Ag₂BeTiSe₄ (Fddd, no. 70)
functional: ML-r2SCAN+rVV10
effective hole mass: 0.79 m_e

LiSnBr₃ (R3c, no. 161)
functional: ML-r2SCAN+rVV10
effective hole mass: 1.88 m_e

NaGaI4 (I-4)
functional: ML-r2SCAN+rVV10
effective hole mass: 2.01 m_e

Rb₂Si₁₅H₂₄Br₂F₁₂ (P1, no. 1)
functional: ML-r2SCAN+rVV10
effective hole mass: 3.10 m_e

Pb₂CdNpO₆ (P2₁/c, no. 14)
functional: ML-r2SCAN+U
effective hole mass: 3.3 m_e

Ca₂ZnTeO₆ (R32, no. 155)
functional: ML-r2SCAN, without spin-orbit coupling, averaged at 300 K, over all directions
avg. mh*: 2.88 m_e

TlSrSbS₃ (P2₁/c, no. 14)
functional: ML-r2SCAN
effective hole mass: 1.03 m_e

Si₂SbO(AsO₄)₂F (P1, no. 1)
functional: ML-r2SCAN
effective hole mass: 4.5 m_e